Surrogate-model predictions

When a P6/mmm SrPd₅(0001)/P6₃/mmc Ti(101̄0) junction is calculated with ML-predicted r²SCAN+rVV10, the work of separation W_sep is 5.24 J/m².
When a P6₃/mmc Ru(0001)/Pnma LaFeO₃(110) junction is calculated with ML-predicted r²SCAN+rVV10 (remark: this method failed a lab check: work of separation), the work of separation W_sep is 1.46 J/m².